Surrogate-model predictions

Compound & Functional & Work of separation [J/m²] \\
\hline
SrSn (001)/TiGa$_{3}$ (001) stack & surrogate r²SCAN+rVV10 & 1.52 \\